Properties predicted by machine learning for real and hypothetical materials (not calculations)

According to ML-r2SCAN with HSE06 band edges, zinc-site cobalt in SrZn2O3 [Immm, No. 71] (remark: further charges may be stable) has a transition level above valence band (+1/0) of 1.47 eV. At the ML-r2SCAN with HSE06 band edges level, As vacancy in Na5HfAs3 [P21/c] (remark: further charges may be stable) shows a transition level above valence band (+1/0) of 1.44 eV. According to ML-HSE, tellurium-site fluorine in Cs2Te3 [Cmc21, No. 36] (remark: further charges may be stable) has a transition level above valence band (+1/0) of 0.55 eV. At the ML-DD-RSH-CAM level, a hydrogen vacancy in antarcticite (CaCl2·6H2O) (remark: further charges may be stable) shows a transition level above valence band (+1/0) of 2.57 eV. At the ML-HSE level, hydrogen at an interstitial site in NbSe2Cl2 [P-1, No. 2] (remark: further charges may be stable) shows a transition level above valence band (+1/0) of 0.40 eV. At the ML-HSE level, a silicon vacancy in SiS2 [P-31m, No. 162] (remark: further charges may be stable) shows a transition level above valence band (+1/0) of 0.67 eV. According to ML-HSE, a terbium vacancy in Tb2MgGeO6 [R-3, No. 148] (remark: further charges may be stable; 4f levels left out) has a transition level above valence band (+1/0) of 1.07 eV. At the ML-HSE level, oxygen-site iodine in GaAlO3 [Pna21, No. 33] (remark: further charges may be stable) shows a transition level above valence band (+1/0) of 5.07 eV. According to ML-PBE0, actinium-site calcium in AcLaAl2O6 [C2/m, No. 12] (remark: further charges may be stable) has a transition level above valence band (+1/0) of 0.46 eV. At the ML-DD-RSH-CAM level, oxygen-site fluorine in C15H13ClN2O2S [P-1, No. 2] (remark: further charges may be stable) shows a transition level above valence band (+1/0) of 1.76 eV. At the ML-HSE level, boron-site silicon in CaB4S7 [Pmn21, No. 31] (remark: further charges may be stable) shows a transition level above valence band (+1/0) of 2.83 eV. According to ML-DD-RSH-CAM, hydrogen at an interstitial site in Rb2Au2SeS [P21, No. 4] (remark: further charges may be stable) has a transition level above valence band (+1/0) of 1.84 eV. According to ML-r2SCAN+rVV10 with HSE06 band edges, Al on Sc's site in ScAsS3 [Pnma] (remark: further charges may be stable) has a transition level above valence band (+1/0) of 0.14 eV. According to ML-DD-RSH-CAM, tin-site gallium in CaSn2F6 [P-1, No. 2] (remark: further charges may be stable) has a transition level above valence band (+1/0) of 2.61 eV. At the ML-HSE level, hydrogen at an interstitial site in Rb4HgSe3 [Cc, No. 9] (remark: further charges may be stable) shows a transition level above valence band (+1/0) of 1.49 eV. At the ML-HSE level, interstitial Te in Cd3TeSe2 [Cc] (remark: further charges may be stable) shows a transition level above valence band (+1/0) of 0.47 eV. At the ML-r2SCAN with HSE06 band edges level, a strontium antisite on the oxygen site in SrHfWO6 [P-31c, No. 163] (remark: further charges may be stable) shows a transition level above valence band (+1/0) of 4.04 eV. At the ML-DD-RSH-CAM level, tantalum-site aluminum in TaSbO5 [Cc, No. 9] (remark: further charges may be stable) shows a transition level above valence band (+1/0) of 1.91 eV. At the ML-HSE level, Te vacancy in LiAlTe2 [R3m] (remark: further charges may be stable) shows a transition level above valence band (+1/0) of 0.88 eV. At the ML-HSE level, oxygen-site nitrogen in K3SbO3 [I-43m, No. 217] (remark: further charges may be stable) shows a transition level above valence band (+1/0) of 0.87 eV. At the ML-r2SCAN with HSE06 band edges level, hydrogen at an interstitial site in double perovskite Sr2ZnMoO6 [I4/m, No. 87] (remark: further charges may be stable) shows a transition level above valence band (+1/0) of 3.11 eV. At the ML-r2SCAN with HSE06 band edges level, Si on Ga's site in MgGa2GeN4 [I-42m] (remark: further charges may be stable) shows a transition level above valence band (+1/0) of 3.46 eV. According to ML-r2SCAN with HSE06 band edges, O vacancy in Ba2Ca2MnSnGe2O12 [P1] (remark: further charges may be stable) has a transition level above valence band (+1/0) of 2.10 eV. At the ML-HSE level, a silicon interstitial in CdAu2SiS4 [P-4, No. 81] (remark: further charges may be stable) shows a transition level above valence band (+1/0) of 1.39 eV. At the ML-HSE level, F vacancy in YSeF [P21/m] (remark: further charges may be stable) shows a transition level above valence band (+1/0) of 2.85 eV. At the ML-r2SCAN+rVV10 with HSE06 band edges level, strontium-site yttrium in SrVO3F [Pnma, No. 62] (remark: further charges may be stable) shows a transition level above valence band (+1/0) of 3.07 eV. At the ML-HSE level, oxygen-site bromine in CuAsO4 [C2/m, No. 12] (remark: further charges may be stable) shows a transition level above valence band (+1/0) of 1.19 eV. At the ML-HSE level, calcium-site lanthanum in Ca3BiN [Pm-3m, No. 221] (remark: further charges may be stable) shows a transition level above valence band (+1/0) of 1.03 eV. According to ML-DD-RSH-CAM, Cl vacancy in Cd3SbCl3 [Pm-3m] (remark: further charges may be stable) has a transition level above valence band (+1/0) of 1.72 eV. At the ML-DD-RSH-CAM level, a bromine vacancy in Na3Sn2ClBr6 [R-3c, No. 167] (remark: further charges may be stable) shows a transition level above valence band (+1/0) of 2.78 eV. According to ML-HSE, a lithium antisite on the niobium site in Li3NbSe2S2 [Cmm2, No. 35] (remark: further charges may be stable) has a transition level above valence band (+1/0) of 0.95 eV. According to ML-DD-RSH-CAM, lanthanum-site titanium in La2MgGeO6 [R-3, No. 148] (remark: further charges may be stable) has a transition level above valence band (+1/0) of 4.05 eV.